Q: What does ML-r2SCAN give for GaCrO3 (space group R-3, no. 148)?
A: The hole mass is 5.6 m_e.